Crystal & Space group & Case & Theory & Conduction band minimum below the vacuum level [eV] \\
\hline
YBaBS4(110) & P2_1/m & from the bulk band edges & ML-DFT-HSE06 & 3.16 \\